Estimated by a model fitted to DFT

Within ML-predicted r2SCAN+rVV10, the PbFCl-type LaSF(001)/orthorhombic Ba₂PdF₆(100) interface is found to have a work of separation (WoS) of 0.9 J m-2.
I4/mmm Pa(110) on R-3m KLaO2(0001) was studied in ML-predicted r2SCAN+rVV10 (remark: this method failed a lab check: work of separation), where its work of separation (WoS) equals 1.45 J m-2.